Properties predicted by machine learning for materials that may not exist (not simulated directly).

With ML-r²SCAN+rVV10 with HSE06 band edges, we obtain for monolayer antimonene supported on Ir(110) (remark: this method failed a lab check) an n-type Schottky barrier of 1.0 eV.